Machine-learning estimates, not calculations

Formula	Symmetry	System	Method	Remark	Result
β-Ga2O3	-	Fe_Ga-Fe_Ga pair	ML-estimated HSE06	shallow levels aren't counted	transition level above valence band (0/-1) 3.83 eV
LiTaO3	-	Se_O–V_O complex carrying total charge 0, rhombohedral	ML-estimated r2SCAN	-	migration barrier 3.5 eV
monoclinic ZrO2	-	Ta occupying one Zr site adjacent to Ti on the Zr sublattice	ML-estimated HSE06	-	association energy for Ta_Zr(+1) + Ti_Zr(+1) → Ta_Zr–Ti_Zr(+2) -0.1 eV
tungstenite (WS2)	P63/mmc	Cu on W's site next to Mg on W's site	surrogate HSE06	shallow levels aren't counted	ε(0/-1) above the valence band maximum 0.22 eV
bixbyite In2O3	-	S in place of one O atom next to a Si_In substitution	surrogate HSE06	shallow levels aren't counted	(+3/+1) level measured from the valence band maximum 1.5 eV
bulk 2H-MoS2	-	niobium replacing a molybdenum atom paired with niobium replacing a molybdenum atom	ML-estimated HSE06	-	binding energy when E_F lies at the valence band's top -0.53 eV
wurtzite GaN	-	complex of a vacancy on the Ga site and a N interstitial	surrogate HSE06	shallow levels aren't counted	thermodynamic charge transition level (+1/0) from the valence band 1.08 eV
monoclinic HfO2	-	single Be interstitial with Be at a site normally held by Hf as its nearest neighbour	estimated HSE06	-	binding energy of the pair in charge state 0 2.59 eV
4H-SiC	-	substitutional Cr on the C site paired with B at a site normally held by Si at nearest-neighbour distance	estimated HSE06	shallow levels aren't counted	location of ε(0/-1) above the valence band edge 2.25 eV
antiferrodistortive SrTiO3	-	single Sb atom replacing Ti as a nearest neighbour of one O atom in an interstitial position	ML-estimated HSE06	-	pair binding energy at total charge +2 -0.22 eV
diamond cubic silicon	Fd-3m, #227	complex formed by a substitutional Al atom and interstitial vanadium	ML-predicted HSE	shallow levels aren't counted	transition level below conduction band (+1/0) 0.26 eV
zinc-blende GaSb	-	substitutional calcium on the gallium sublattice next to a N_i interstitial	ML-estimated HSE06	-	energy lowering upon pairing, Ca_Ga(-1) + N_i(-1) → Ca_Ga–N_i(-2) -0.04 eV